# Estimates from a network trained on simulations for materials that may not exist

According to ML-r2SCAN+rVV10, MgSi2N [C2/m, #12] has an interband ε2 (0.5 eV) of 2.83.
According to ML-r²SCAN, MgYTiS4 [Imma] has a states at Fermi level of 0.149 per eV per atom.
At the ML-r²SCAN level, Cr3F3Pt2 [Immm, #71] shows a resistivity times mean free path along best axis of 14.7 ×10⁻¹⁶ Ω m².
According to ML-r²SCAN, CaNiF6 [P-1, #2] (temperature: 300 K) has a four phonon percent of heat carrying phonons scattering of 29.2.
According to ML-r²SCAN, Sc9As13Se36 [P-1] has an estimated band gap with spin-orbit coupling of 1.00 eV.
According to ML-r²SCAN, Zn6GaCu4Si3 [Cmm2, #35] has a permittivity at 633 nm (ε1) of -1.1.
At the ML-r2SCAN+rVV10 level, Cu2SbSe3 [C2/m, #12] shows an interband ε2 (0.75 eV) of 12.9.
According to ML-r²SCAN, Ta3WMo2 [P4/mmm, #123] has a Young's modulus of 209 GPa.